# Learned estimates of DFT results for possibly hypothetical materials

an ML model of a learned potential predicts that non-crystalline Ge0.06As0.18Se0.1S0.66 has a density (d) of 2.71 g/cc. an ML model of a learned potential gives non-crystalline Si0.06As0.07Sb0.13Se0.17S0.57 a density (d) of 3.20 g/cc.